Rough figures, taken from calculations and perturbed at random.

The Eb for W(In)^{•} + H(i)^{•} ⇌ (W(In)-H(i))^{••} (energy released on pairing) obtained with approximate r2SCAN meta-GGA for the H interstitial adjacent to W incorporated on the In sublattice in GaInO4Zn (No. 10, modeled as an ordered alloy) is -0.11 eV.
Applied to Ta2O5(100) (C2/c) covered by BaMg2Bi2(0001) (P-3m1), approximate r2SCAN+rVV10 with HSE06 band edges gives the VBO (BaMg2Bi2 − Ta2O5) as 4.79 eV.
What does approximate r2SCAN+rVV10 with HSE06 band edges give for the CBO (MoSSe − PtSe2) of a MoSSe/PtSe2 heterobilayer? about 0.33 eV.
Next is the In0.5Ga0.5As0.9375Sb0.0625–Al0.625Ga0.375As0.3125Sb0.6875 heterointerface, (001) orientation, at the in-plane lattice constant of In0.6875Al0.3125As, where approximate HSE06 + spin-orbit coupling puts the VBO (In0.5Ga0.5As0.9375Sb0.0625 − Al0.625Ga0.375As0.3125Sb0.6875) at about -0.33 eV.
Turning to the Si0.59375Ge0.40625–Si0.375Ge0.625 heterointerface, (001) orientation, at the in-plane lattice constant of Si, the approximate HSE06 + spin-orbit coupling CBO (Si0.375Ge0.625 − Si0.59375Ge0.40625) amounts to about 0.11 eV.
